Estimated by a model fitted to DFT

At the estimated r2SCAN+rVV10 level, BaI2(001) (Pnma) grown on NaI(100) (Fm-3m) shows a work of separation of 0.25 J/m².